Approximate values from a learned model (not first-principles results):

* orthorhombic CaTi4O9 [#59]: ML-r2SCANh (remark: without LO-TO splitting) highest Γ-point phonon frequency 958 cm^-1
* GaAsP (37.5% P)/AlAsP (50% P) heterojunction, pseudomorphic on ZnSe(001): ML-HSE06 + SOC (remark: this method failed a lab check) electron barrier from GaAs0.625P0.375 into AlAs0.5P0.5 -0.34 eV
* aluminum arsenide/indium phosphide heterojunction, pseudomorphic on InAs0.3125P0.6875(001): ML-HSE06 + SOC (remark: this method failed a lab check) hole barrier from AlAs into InP 0.09 eV
* ZnMgSe (93.75% Zn)/gallium arsenide heterojunction, pseudomorphic on InP(001): ML-HSE06 + SOC (remark: this method failed a lab check) electron barrier from Zn0.9375Mg0.0625Se into GaAs -0.35 eV
* tetragonal LaRu2AsP [#107]: ML-r2SCAN plasma energy ħω_p 3.94 eV
* In0.0625Al0.0625Ga0.875P/GaP on Al0.875Ga0.125P(110): ML-HSE06 + SOC (remark: this method failed a lab check) electron barrier from In0.0625Al0.0625Ga0.875P into GaP 0.04 eV
* trigonal NbAs2O6 [#150]: ML-r2SCAN bulk modulus B 26.6 GPa
* amorphous Si17.5Y16Ta2.1O64.3: ML-r2SCAN (remark: a learned potential made the glass) predicted bandgap with tail states 4.43 eV